Surrogate-model predictions

| formula | symmetry | case | method | remark | result |
|---|---|---|---|---|---|
| Al2O3 | C2/m | As on O moving with a neighbouring V_O, q = +1, θ-phase | estimated r2SCAN | - | rate-limiting migration barrier 2.86 eV |
| polar orthorhombic HfO2 | Pca21 | nearest-neighbor pair of an extra, interstitial Cu atom and Sr in place of one Hf atom | ML-HSE06 | shallow levels aren't counted | location of ε(+1/0) above the valence band edge 1.02 eV |
| SiC | - | Bi interstitial [+1], 4H | ML-estimated r2SCAN | - | migration barrier 2.52 eV |
| wurtzite GaN | - | Lu_Ga-Si_N complex | surrogate HSE06 | - | binding energy (positive if they attract) (Lu_Ga(0) + Si_N(+2) → Lu_Ga–Si_N(+2)) 0.55 eV |
| ZrO2 | - | Na_int^+1, monoclinic | ML-predicted r2SCAN | - | diffusion barrier 2.34 eV |